Machine-learning estimates, not calculations

According to ML-predicted HSE, a complex of a substitutional arsenic impurity at the silicon site and a substitutional sulfur impurity at the carbon site in 4H-carborundum (remark: shallow levels aren't counted) has an ε(+/2+) − Ev of 1.52 eV.

According to ML-HSE, a complex of a substitutional lithium impurity at the aluminum site and a carbon interstitial in w-aluminium nitride (remark: shallow levels aren't counted) has an ε(4-/2-) − Ev of 5.05 eV.